Surrogate-model predictions for known or invented materials.

With ML-r²SCAN, we obtain for a Fe3Hf/amorphous Al2O3 gate stack (remark: a learned potential made the glass; this method failed a lab check) a Φm,eff of 3.9 eV.
Calculations on Mo3Co on amorphous ZrO2 with ML-r²SCAN (remark: a learned potential made the glass; this method failed a lab check) yield a Φm,eff of 4.1 eV.
Calculations on a FeMn/amorphous SiO2 gate stack with ML-r²SCAN (remark: a learned potential made the glass; this method failed a lab check) yield a Φm,eff of 4.3 eV.
Calculations on a Cd/amorphous HfSiO4 gate stack with ML-r²SCAN (remark: a learned potential made the glass; this method failed a lab check) yield a Φm,eff of 4.0 eV.
With ML-r²SCAN, we obtain for a crystalline Ti3Pt/amorphous ZrO2 gate stack (remark: a learned potential made the glass; this method failed a lab check) a Φm,eff of 3.7 eV.
With ML-r²SCAN, we obtain for largely disordered AlY on amorphous ZrO2 (remark: a learned potential made the glass; this method failed a lab check) a Φm,eff of 3.5 eV.
Calculations on an OsRu/amorphous HfO2 gate stack with ML-r²SCAN (remark: a learned potential made the glass; this method failed a lab check) yield a Φm,eff of 4.4 eV.
With ML-r²SCAN, we obtain for a largely disordered AuGa/amorphous Al2O3 gate stack, interfacial oxygen 4.5 nm⁻² (remark: a learned potential made the glass; this method failed a lab check) a Φm,eff of 5.1 eV.
Calculations on AlGa on amorphous SiO2 with ML-r²SCAN (remark: a learned potential made the glass; this method failed a lab check) yield a Φm,eff of 4.1 eV.
Calculations on a crystalline Ir3Sc/amorphous HfSiO4 gate stack, interfacial oxygen 2 nm⁻² with ML-r²SCAN (remark: a learned potential made the glass; this method failed a lab check) yield a Φm,eff of 4.8 eV.
With ML-r²SCAN, we obtain for a largely disordered SiHf/amorphous Al2O3 gate stack (remark: a learned potential made the glass; this method failed a lab check) a Φm,eff of 3.7 eV.
With ML-r²SCAN, we obtain for a BiCa/amorphous Al2O3 gate stack, interfacial oxygen 2 nm⁻² (remark: a learned potential made the glass; this method failed a lab check) a Φm,eff of 3.8 eV.